Machine-learning estimates for possibly hypothetical materials (not simulated directly).

According to ML-r2SCAN+rVV10 with HSE06 band edges, the hexagonal Zr(10-10)/tetragonal Cu₂ZnGeTe₄(001) interface (remark: this method failed a lab check) has a barrier height Φ_Bn of 0.1 eV. At the ML-r2SCAN+rVV10 level, KSr₂ScSCl₇ in P-1 shows a predicted band-gap energy of 2.4 eV. According to ML-r2SCAN+rVV10, a-Sr₀.₅₁Bi₀.₄₉O₁.₂₄₅ (remark: a learned potential made the glass) has a modulus of elasticity in tension of 40 GPa. According to ML-r2SCAN with HSE06 band edges, Pb vacancy in Pb2MnTeO6 in C2/m (remark: further charges may be stable) has an ε(+/0) − E_v of 0.4 eV. According to ML-r2SCAN+rVV10 with HSE06 band edges, the cubic Ir(111)/orthorhombic SiS₂(110) interface, lattice match 2 (remark: this method failed a lab check) has a barrier height Φ_Bn of 1.5 eV. According to ML-r2SCAN+rVV10, SrPtOSe in Pnma has a G of 24 GPa. At the ML-r2SCAN+rVV10 level, SrCuScTe3 in Cmcm shows a G of 22 GPa. According to ML-hybrid DFT (HSE06), Ra₅PSe₃ in P3 has a predicted band-gap energy of 0.0 eV.